# A fitted model's guesses (not calculations)

FrMg₄CrF₁₂(310) (space group P2₁2₁2) was studied in an ML model of the study of adsorption in HSE06+D4 (starting from r2SCAN's structures), where its CO adsorption energy (HSE06+D4) equals -0.93 eV.
Ni₂NbSb(101̄1) (space group P6₃/mmc) was studied in an ML model of the study of adsorption in HSE06+D4 (starting from r2SCAN+rVV10's structures), where its adsorption energy of oxygen from HSE06 with the D4 dispersion correction equals -1.25 eV.
InNbB₂(001) (space group Amm2) was studied in ML-RPBE, where its RPBE ΔE_ads(*C) equals 3.69 eV.
InVO₃(121) (space group Pnma) was studied in an ML model of the study of adsorption in HSE06 (starting from r2SCAN's structures), where its E_ads of NH₃ (HSE06) equals -1.09 eV.
Within ML-RPBE, the (0001) surface of Pd2AuAs (space group P63/mmc) is found to have a RPBE ΔE_ads(*N) of 2.17 eV.
The (110) surface of ThHfN2 (space group P4/mmm) was studied in an ML model of the study of adsorption in HSE06 (starting from r2SCAN's structures), where its HSE06 adsorption energy of H equals -0.65 eV.
Cr₃RhN(110) (space group Pm3̄m) was studied in an ML model of the study of adsorption in HSE06+D4 (starting from r2SCAN's structures), where its adsorption energy of oxygen from HSE06 with the D4 dispersion correction equals -1.64 eV.
Within an ML model of the study of adsorption in HSE06 (starting from r2SCAN+rVV10's structures), Ba₂SrO₃(010) (space group C2/c) is found to have a HSE06 adsorption energy of S of -0.38 eV.
The (100) surface of ZrNb5C4 (space group C2/m) was studied in ML-r2SCAN, where its r²SCAN adsorption energy of H₂O equals -1.32 eV.
Within ML-RPBE, the (101) surface of Gd4Ag16PtRh3 (space group I4/mmm) is found to have a RPBE ΔE_ads(*C) of 2.85 eV.
Within an ML model of the study of adsorption in HSE06+D4 (starting from r2SCAN's structures), SrMg₆Ag₆(140) (space group Ama2) is found to have an adsorption energy of chlorine from HSE06 with the D4 dispersion correction of -2.44 eV.
ZrAuIr₂(010) (space group Cmcm) was studied in ML-r2SCAN, where its DFT-r2SCAN adsorption energy of atomic hydrogen equals -0.31 eV.
Within an ML model of the study of adsorption in HSE06+D4 (starting from r2SCAN's structures), ZrOsSi(112̄1) (space group P6̄2m) is found to have an adsorption energy of hydrogen from HSE06 with the D4 dispersion correction of -1.45 eV.
The (110) surface of GeCo (space group Pm-3m) was studied in ML-r2SCAN, where its r²SCAN adsorption energy of NH₃ equals -0.73 eV.
Within ML-r2SCAN, the (103) surface of La2Co4SeP3 (space group P4mm) is found to have a DFT-r2SCAN adsorption energy of atomic sulfur of -1.90 eV.
Within an ML model of the study of adsorption in HSE06+D4 (starting from r2SCAN's structures), FrNbO₃(100) (space group Amm2) is found to have a CO adsorption energy (HSE06+D4) of -0.58 eV.
Within ML-r2SCAN, ThSi(021) (space group Cmcm) is found to have a r²SCAN adsorption energy of NH₂ of -1.39 eV.
HfCu₃C₄(011̄8) (space group R3̄m) was studied in ML-RPBE, where its RPBE ΔE_ads(*O) equals -0.48 eV.
Ir₂AuGa₂(110) (space group P4/mbm) was studied in ML-r2SCAN, where its DFT-r2SCAN adsorption energy of atomic oxygen equals 1.01 eV.
The (104) surface of CuRu3Ta4 (space group P4/mmm) was studied in ML-r2SCAN, where its r²SCAN adsorption energy of CO equals -2.49 eV.
The (131) surface of V6O13 (space group C2/m) was studied in ML-RPBE, where its RPBE ΔE_ads(*N) equals 1.13 eV.
Within ML-RPBE, Rb₂Nd₉BO₃(011) (space group P2₁/m) is found to have a RPBE ΔE_ads(*H) of -0.72 eV.
Within ML-RPBE, Rh₂IrPd(112) (space group P4/mmm) is found to have a RPBE ΔE_ads(*H) of -0.44 eV.
Within an ML model of the study of adsorption in HSE06+D4 (starting from r2SCAN's structures), C₁₁H₁₆ClN₃O₆S₂(011̄) (space group P1̄) is found to have an adsorption energy of hydrogen from HSE06 with the D4 dispersion correction of 0.55 eV.